Machine-learning estimates for materials that may not exist

Ag2Ge2Sb2Se5S (P2_1) / ML-DFT-r2SCAN / density 5.45 g/cm3